Approximate values from a learned model for known or invented materials (not simulated directly).

ML-PBEsol+SOC gives hexagonal intermetallic CeCu2Zn3 (space group #191) an intrinsic resistivity at 300 K of 32.2 micro-ohm cm. ML-HSE06 gives tetragonal calcium vanadium oxide (CaV4O9) (space group #85) a high-frequency relative permittivity of 3.66. ML-r2SCAN+rVV10 gives monoclinic holmium iodide (HoI3) (space group #12) (remark: 4f levels left out) an estimated band gap of 2.94 eV. ML-r2SCAN+rVV10 predicts that the (110) monoclinic C6H8ClNO3 surface (space group #14) has an ionization potential (IP) of 6.18 eV. ML-r2SCAN with HSE06 band edges predicts that SrSi on an O-terminated diamond(111) substrate (remark: this method failed a lab check) has an electron Schottky barrier of 3.03 eV. ML-r2SCAN+rVV10 gives cubic tin ditelluride (space group #227) a shear modulus of 12.5 GPa. ML-HSE06 predicts that a v_Ag center in monoclinic Ag2CdSnSe2S2 (space group #5) (remark: further charges may be stable) has a trap level Et − Ev (0/-1) of 0.06 eV. ML-r2SCAN+rVV10 with HSE06 band edges gives 1L-PtSe2 contacted by NiAl(110) (remark: this method failed a lab check) an electron Schottky barrier of 1.02 eV. ML-r2SCAN+rVV10 gives the (011) orthorhombic tetralithium silicate surface (space group #63) a surface energy of 0.89 J m⁻². ML-r2SCAN+rVV10 with HSE06 band edges predicts that orthorhombic Ag3PS4(010) on cubic Y2O3(110) has a barrier height for holes going from the film to the substrate of 1.52 eV. ML-r2SCAN gives amorphous (Al2O3)0.316(Y2O3)0.188(ZrO2)0.316(TiO2)0.18 (remark: a learned potential made the glass) a DC dielectric constant of 16.3. ML-r2SCAN+rVV10 gives cubic lead tin selenide (Pb3SnSe4) (space group #221) an estimated band gap of 0.00 eV.